Output of a DFT surrogate for materials that may not exist (not simulated directly)

Cs3YTe6S (R-3m) | ML-r2SCAN+rVV10 | distance to the next conduction band: 0.22 eV
BiCuO2 (P2_1/m), Zn at the Cu position (ZnCu), in the growth that favours it most | ML-r2SCAN+rVV10 with HSE06 band edges (remark: further charges may be stable) | formation energy with Fermi level at valence band top (charge 0): 1.77 eV
Pt(001) on LaAlO3(10−14) (rhombohedral perovskite structure) | ML-r2SCAN+rVV10 (remark: this method failed a lab check) | work of adhesion (at most twice the metal's surface energy): 1.50 J/m²
MgPdZn2 (I4/mmm), neutral missing Zn atom (VZn) | ML-r2SCAN meta-GGA | change of the net moment by a vacancy: 0.000 μB